Properties predicted by machine learning for known or invented materials (not calculations):

With ML-r²SCAN, averaged at 300 K, over all directions, we obtain for Ca2SrN2 [C2/m, No. 12] a ⟨mh*⟩ of 1.9 m0. Calculations on RbCoNiF6 [Imma] with ML-r²SCAN+U yield a hole effective mass of 4 m0. Calculations on VSn2F8 [C2/m, No. 12] with ML-r²SCAN+U+rVV10 yield a hole effective mass of 2.8 m0. With ML-r²SCAN+rVV10, we obtain for AgCuVNbBa2S8 [P2/m, No. 10] a hole effective mass of 1.6 m0. With ML-r²SCAN, we obtain for VNb3Ba2CsFr3O14 [P-1, No. 2] a hole effective mass of 15 m0. With ML-r²SCAN, we obtain for KTiVO5 [C2/c] a hole effective mass of 3.1 m0. Calculations on RbTaP2O8 [P-3m1, No. 164] with ML-r²SCAN yield a hole effective mass of 5 m0. Calculations on Lu2H2Au2S2O11 [Pba2, No. 32] with ML-r²SCAN+rVV10 yield a hole effective mass of 7 m0. With ML-r²SCAN+rVV10, we obtain for C5H6O2 [P21, No. 4] a hole effective mass of 6 m0. With ML-r²SCAN, we obtain for CsRb2Li6Sb3 [Fm-3m] a hole effective mass of 0.7 m0. With ML-r²SCAN, we obtain for MgKFrH4 [Cmcm, No. 63] a hole effective mass of 1.3 m0. With ML-r²SCAN, we obtain for Sc2Ag2GeO6 [C2/m, No. 12] a hole effective mass of 1.6 m0. With ML-r²SCAN+rVV10, we obtain for Na4TiTe4 [P21/c] a hole effective mass of 1.8 m0. With ML-r²SCAN+rVV10, we obtain for Rb2AgAsS4 [P21/m] a hole effective mass of 1.4 m0. Calculations on KLi2Al3Si2O10 [C2] with ML-r²SCAN yield a hole effective mass of 8 m0. Calculations on VTiAlO6 [P42nm, No. 102] with ML-r²SCAN yield a hole effective mass of 1.6 m0. Calculations on Hg2CuN2I [P21/m] with ML-r²SCAN+rVV10 yield a hole effective mass of 0.9 m0. Calculations on Ba2SrTl2Te6Pb2 [Pmma] with ML-r²SCAN+rVV10 yield a hole effective mass of 0.5 m0. Calculations on Bi5Cs3O9 [P31m, No. 157] with ML-r²SCAN yield a hole effective mass of 3 m0. Calculations on AgBS2O8 [P4/ncc, No. 130] with ML-r²SCAN yield a hole effective mass of 8 m0. With ML-r²SCAN, averaged at 300 K, over all directions, we obtain for Al2GaScO6 [Pnma, No. 62] a ⟨mh*⟩ of 3 m0. Calculations on MoO8P2 [C2/m, No. 12] with ML-r²SCAN+rVV10 yield a hole effective mass of 5 m0. Calculations on C28H30Cr4O4 [P-1, No. 2] with ML-r²SCAN+rVV10 yield a hole effective mass of 27 m0. Calculations on RaAsH [R3m] with ML-r²SCAN+rVV10 yield a hole effective mass of 0.5 m0. Calculations on Mo6Bi3NaCs2O24 [P21, No. 4] with ML-r²SCAN yield a hole effective mass of 6 m0. Calculations on ZrCO4 [I-42m, No. 121] with ML-r²SCAN yield a hole effective mass of 2.2 m0. With ML-r²SCAN+rVV10, we obtain for C2H2KO9 [P21/c, No. 14] a hole effective mass of 31 m0. With ML-r²SCAN, we obtain for Bi2Mo3O12 [C2/c] a hole effective mass of 1.9 m0. With ML-r²SCAN+U, we obtain for VLiO3 [Pca21, No. 29] a hole effective mass of 6 m0. With ML-r²SCAN+rVV10, we obtain for C2H7IN6 [Pna21, No. 33] a hole effective mass of 6 m0. Calculations on Cd3La2Te9Se6 [C2/c, No. 15] with ML-r²SCAN, averaged at 300 K, over all directions yield a ⟨mh*⟩ of 0.8 m0. With ML-r²SCAN, we obtain for V2PdSrO8 [P-3m1, No. 164] a hole effective mass of 2.4 m0.